Rough figures, taken from calculations and perturbed at random.

Within the approximate r²SCAN+rVV10 with HSE06 band edges approximation, the φ$_{Bn}$ for cubic TmAu (110) on orthorhombic LaLuO$_{3}$ (001) (remark: this method failed a lab check: a barrier's change between two metals on one substrate; 4f levels left out) takes the value about 2.2 eV.
The approximate r²SCAN+rVV10 with HSE06 band edges value of the φ$_{Bn}$ for monolayer WS$_{2}$ contacted by Td-MoTe$_{2}$ (remark: this method failed a lab check: a barrier's change between two contacts, against spectra) is about 0.66 eV.
Checked the approximate r²SCAN with HSE06 band edges φ$_{Bn}$ for MgCu2 on AlGaN2(000-1) (remark: this method failed its lab check) and got 2.4 eV.
Approximate r²SCAN with HSE06 band edges | InAs (110) with a Be overlayer (remark: this method failed a lab check: a barrier's change between two contacts on one III–V crystal; this method failed a lab check: a barrier's change between two nitrides or other such compounds on Si or Ge) | φ$_{Bn}$ | -1.3 eV
System: the a-Ta$_{0.8}$Ti$_{0.2}$O$_{2.06}$N$_{0.23}$–4H-SiC interface (remark: a learned potential made the glass; this method failed a lab check: barrier for electrons); functional: approximate r²SCAN with hybrid band edges; ΔE$_{c}$ (Ta$_{0.8}$Ti$_{0.2}$O$_{2.06}$N$_{0.23}$ minus 4H-SiC): -0.07 eV.
At the approximate r²SCAN with HSE06 band edges level, the φ$_{Bn}$ for GaN (0001) with a PtGe$_{2}$ overlayer (remark: this method failed its lab check) is 1.75 eV.
This section concerns LaIr2 on Si(111) (remark: this method failed its lab check), whose φ$_{Bn}$ in approximate r²SCAN with HSE06 band edges is 0.79 eV.
Approximate r²SCAN+rVV10 with HSE06 band edges predicts the φ$_{Bn}$ for cubic Rh (110) on hexagonal BN (0001) (remark: this method failed a lab check: a barrier's change between two metals on one substrate) to be about 2.47 eV.
